Rough figures, taken from calculations and perturbed at random.

[approximate HSE] The segregation energy (from the interior of Si) for selenium occupying Ge or Si lattice sites at the interface of Si0.5Ge0.5 on (001)-oriented silicon (1.69·10¹⁴ at./cm²) (remark: the alloy is an ordered stand-in) is about -0.03 eV.
The approximate r²SCAN prediction for the segregation energy (from the interior of In0.25Ga0.75As) of P substituting for As at the In0.25Ga0.75As/GaAs(001) heterointerface (1.56·10¹⁴ at./cm²) is 0.04 eV.
For the segregation energy (from the interior of Al0.25Ga0.75N) of C substituting for N at the Al0.25Ga0.75N/GaN(0001) heterointerface (2.85·10¹⁴ at./cm²), approximate HSE yields -0.28 eV.
System: P substituting for N at the Al0.25Ga0.75N/GaN(0001) heterointerface (2.85·10¹⁴ at./cm²); functional: approximate r²SCAN; segregation energy (from the interior of Al0.25Ga0.75N): about -0.32 eV.
The segregation energy (from the interior of Si0.5Ge0.5) that approximate HSE assigns to interfacial Br_i in Si0.5Ge0.5/Si(111) (1.95·10¹⁴ at./cm²) (remark: another sort of site lies lower; the alloy is an ordered stand-in) is 0.06 eV.
Q: What is the approximate r²SCAN segregation energy (from the interior of AlAs) for C in place of As at the interface of AlAs on GaAs(001) (0.78×10¹⁴ per cm²)? A: about -0.16 eV.
The short answer is that the approximate r²SCAN segregation energy (from the interior of Si) for Cu as an interstitial at the interface of Si on Si0.75Ge0.25(001) (0.83×10¹⁴ per cm²) (remark: the alloy is an ordered stand-in) is about 0.00 eV.
For the segregation energy (from the interior of In0.5Al0.5As) for interstitial F at the In0.5Al0.5As/InP(001) interface (1.43·10¹⁴ at./cm²), the approximate r²SCAN value is 0.01 eV.
The segregation energy (from the interior of InP) for Sn in place of Al or In at the interface of In0.5Al0.5As on InP(001) (1.43×10¹⁴ per cm²), according to approximate r²SCAN, is about -0.20 eV.
For the segregation energy (from the interior of Si0.75Ge0.25) for boron occupying Ge or Si lattice sites at the interface of Si0.75Ge0.25 on (001)-oriented silicon (0.84·10¹⁴ at./cm²) (remark: the alloy is an ordered stand-in), the approximate r²SCAN value is about 0.11 eV.
For Te substituting for As at the AlAs/GaAs(001) heterointerface (1.56·10¹⁴ at./cm²), the segregation energy (from the interior of GaAs) expected from approximate r²SCAN is about 0.07 eV.
Using approximate HSE, we find that the segregation energy (from the interior of Ge) for Sb in place of Ge or Si at the interface of Ge on Si0.25Ge0.75(001) (1.59×10¹⁴ per cm²) (remark: the alloy is an ordered stand-in) is about -0.08 eV.
Note on the Si0.5Ge0.5/Ge(001) heterojunction with an interfacial Ge or Si atom replaced by As (1.55·10¹⁴ at./cm²) (remark: the alloy is an ordered stand-in): segregation energy (from the interior of Si0.5Ge0.5) with approximate r²SCAN is 0.08 eV.
